Machine-learning estimates, not calculations

3C-silicon carbide, phosphorus hopping between interstitial positions, charge state +2 by ML-r2SCAN meta-GGA → migration barrier 2.14 eV